Crystal & Theory & Remark & n-SBH [eV] \\
\hline
K contact to α-Ga2O3(0001) & ML-r2SCAN with HSE06 band edges & this method failed a lab check & 0.41 \\
Mo5Si3 contact to AlN(10-10) & ML-r2SCAN with HSE06 band edges & this method failed a lab check & 2.49 \\
IrO2 on β-Ga2O3(001) & ML-r2SCAN with HSE06 band edges & this method failed a lab check & 1.72 \\
Zr5Ge3 on AlN(10-10) & ML-r2SCAN with HSE06 band edges & this method failed a lab check & 2.39 \\